Machine-learning estimates, not calculations

| crystal | space group | case | method | remark | result |
|---|---|---|---|---|---|
| HfO2 | Pca21 | substitutional As on the O site with La at a site normally held by Hf as its nearest neighbour | ML-estimated HSE06 | shallow levels aren't counted | ε(+6/+4) above the valence band maximum 1.16 eV |
| α-quartz SiO2 | - | Ag in place of one Si atom paired with P in place of one Si atom | ML-HSE06 | shallow levels aren't counted | -1/-2 ionization level above the VBM 3.59 eV |
| rock-salt MgO | - | Na substituting for Mg paired with a single Cr interstitial at nearest-neighbour distance | surrogate HSE06 | shallow levels aren't counted | ε(0/-1) − E_V 5.53 eV |
| zinc-blende GaP | F-43m | C on Ga's site next to a vacancy of Ga | ML-estimated HSE06 | - | binding energy (Fermi level at mid-gap) 1.53 eV |
| θ-Al2O3 | C2/m | complex of niobium at an aluminum site and silicon at an aluminum site | ML-estimated HSE06 | shallow levels aren't counted | ε(+3/+2) above the valence band maximum 2.74 eV |
| ZnS | - | As_Zn–V_Zn pair, q = -1, zinc-blende | surrogate r2SCAN | - | kinetic barrier to long-range diffusion 1.8 eV |
| In0.5Ga0.5As, with In and Ga in alternate (001) planes (the real alloy is mostly random) | - | nearest-neighbor pair of a vacancy on the Ga site and a Sn atom occupying a Ga site | surrogate HSE06 | shallow levels aren't counted | -1/-2 ionization level above the VBM 0.32 eV |
| Si2N2O | Cmc21 | Ag interstitial carrying total charge -1, orthorhombic | surrogate HSE06 | - | migration enthalpy 0.54 eV |
| CdTe | - | S_i carrying total charge +2, zinc-blende | ML-estimated r2SCAN | - | activation energy for migration 0.89 eV |
| MoS2 | P63/mmc | migration of interstitial F, bulk 2H, charge +1 | estimated r2SCAN | - | kinetic barrier to long-range diffusion 1.14 eV |
| SiGe, ordered as zinc blende (the real alloy is random) | - | P atom occupying a Si site beside La in place of one Si atom | ML-predicted HSE06 | - | binding energy of the +1 complex 0.27 eV |
| β-Ga2O3 | C2/m | complex of substitutional Sc on the Ga site and F at a site normally held by O at nearest-neighbour separation | surrogate HSE06 | - | binding energy in the neutral charge state 0.08 eV |
| TiO2 | - | F atom at an interstitial site [-1], rutile | ML-estimated HSE06 | - | kinetic barrier to long-range diffusion 0.58 eV |
| tetragonal SrTiO3 | I4/mcm | Sr-on-O substitution immediately neighbouring substitutional Si on the O site | ML-predicted HSE06 | - | energy gain upon Si_O(-2) + Sr_O(0) → Si_O–Sr_O(-2) 0.64 eV |
| α-quartz GeO2 | P3121 | nearest-neighbor pair of a F interstitial and a C_Ge substitution | estimated HSE06 | - | charge-neutral pair binding energy 0.99 eV |
| 4H-SiC | - | B_Si-H_C pair | ML-predicted HSE06 | - | complex binding energy for total charge 0 1.39 eV |